Throughout this document, values are a machine-learned model's estimates of what the named functional would produce, not calculations or measurements. Some random noise has been added.

At the surrogate r2SCAN level, the interfacial work of separation (both surfaces relaxed, impurity retained by the one that binds it more strongly) for Mo(110) on Mo2C(101) (ζ-Fe2N structure) with P at a coverage of 0.33 ML between them (remark: not checked against measurements) is 2.94 J/m2.
What does surrogate r2SCAN+rVV10 give for the work of separation of the Sn(100)-on-HfSi(210) (FeB structure) interface carrying 11.3 atoms of F per square nanometre (remark: this method has passed no lab check, and failed one on pairs that react)? 0.6 J/m².
Next is Al(001) bonded to SrVO3(110) (cubic perovskite structure) with 5.7 atoms of Si per square nanometre in between (remark: not checked against measurements), where surrogate r2SCAN puts the separation energy per unit area (after relaxation, impurity kept on the side that minimizes the energy) at 0.8 J/m².
Surrogate r2SCAN | Y(0001)/Mo-ended CuAl2-type Mo2B(001) with an amount of O equivalent to 1.25 ML between film and substrate (remark: not checked against measurements) | relaxed work of separation (cost per unit area of detaching the film, with the impurity on the more favourable face) | about 1.19 J/m2
Using surrogate r2SCAN, we find that the work of separation for a layer of W(110) on a substrate of aluminium diboride-type ScB2(10-11) with 8.4e14 atoms/cm² of H sandwiched between them (remark: not checked against measurements) is about 1.84 J/m².
When an overlayer of RuAl(110) on MgAl2O4(001) (spinel structure) with 11.5 C atoms per square nanometre at the buried interface (remark: this method failed a lab check: a work of adhesion's change between two substrates) is treated with surrogate r2SCAN+rVV10, the interfacial work of separation (both surfaces relaxed, impurity retained by the one that binds it more strongly) is 0.52 J/m2.
We report the surrogate r2SCAN+rVV10 relaxed work of separation (cost per unit area of detaching the film, with the impurity on the more favourable face) for the In(101)/FeB-type TiSi(210) boundary decorated with an amount of Mn equivalent to 1/4 ML (remark: this method has passed no lab check, and failed one on pairs that react) as 1.9 J/m2.
